Surrogate-model predictions for possibly hypothetical materials (not first-principles results):

ML-r2SCAN+rVV10 with HSE06 band edges gives a cobalt-for-magnesium substitution in Ba2MgAs2 (Cmc21, No. 36) (remark: further charges may be stable) a transition level ε(+1/0) measured from the VBM of 0.14 eV.
ML-DFT-HSE06 predicts that a vacant gallium site in BaGa(BO3)F2 (P-62c, No. 190) (remark: further charges may be stable) has a transition level ε(+1/0) measured from the VBM of 1.41 eV.
ML-DFT-HSE06 gives Si on Al's site in Al2CS (P-4m2) (remark: further charges may be stable) a transition level ε(+1/0) measured from the VBM of 1.12 eV.
ML-DFT-HSE06 predicts that a tin-for-tellurium substitution in Ba2OTe (P4/nmm, No. 129) (remark: further charges may be stable) has a transition level ε(+1/0) measured from the VBM of 1.18 eV.
ML-DD-RSH-CAM predicts that Al vacancy in Sr2AlTaO6 (Fm-3m) (remark: further charges may be stable) has a transition level ε(+1/0) measured from the VBM of 1.78 eV.
ML-r2SCAN+rVV10 with HSE06 band edges gives a radium-on-silicon antisite defect in RaSi2P2 (P42mc, No. 105) (remark: further charges may be stable) a transition level ε(+1/0) measured from the VBM of 0.39 eV.
ML-r2SCAN+rVV10 with HSE06 band edges predicts that the bismuth self-interstitial in Li7BiS2 (P41212, No. 92) (remark: further charges may be stable) has a transition level ε(+1/0) measured from the VBM of 0.93 eV.
ML-DFT-HSE06 predicts that a vacant arsenic site in CaGaAsSe (R3m, No. 160) (remark: further charges may be stable) has a transition level ε(+1/0) measured from the VBM of 0.75 eV.
ML-DD-RSH-CAM gives S on P's site in Mg4AsP3 (Amm2) (remark: further charges may be stable) a transition level ε(+1/0) measured from the VBM of 0.95 eV.
ML-DFT-HSE06 gives a cobalt-for-arsenic substitution in SrCuAs (P63/mmc, No. 194) (remark: further charges may be stable) a transition level ε(+1/0) measured from the VBM of 0.01 eV.
ML-DFT-HSE06 predicts that O on Br's site in Sr2(AlO3)Br (P321) (remark: further charges may be stable) has a transition level ε(+1/0) measured from the VBM of 1.05 eV.
ML-DD-RSH-CAM gives H vacancy in C16H20O (P21) (remark: further charges may be stable) a transition level ε(+1/0) measured from the VBM of 2.08 eV.
ML-DD-RSH-CAM gives the oxygen self-interstitial in Ba2TiO4 (Pnma, No. 62) (remark: further charges may be stable) a transition level ε(+1/0) measured from the VBM of 1.76 eV.
ML-r2SCAN with HSE06 band edges gives a calcium-for-silver substitution in AgCuGa2O4 (P-6m2, No. 187) (remark: further charges may be stable) a transition level ε(+1/0) measured from the VBM of 1.54 eV.
ML-DFT-HSE06 gives Te on Cd's site in Cd4TeSe3 (R3m) (remark: further charges may be stable) a transition level ε(+1/0) measured from the VBM of 0.17 eV.
ML-r2SCAN with HSE06 band edges predicts that a carbon-for-oxygen substitution in Al3O3N (R-3m, No. 166) (remark: further charges may be stable) has a transition level ε(+1/0) measured from the VBM of 2.30 eV.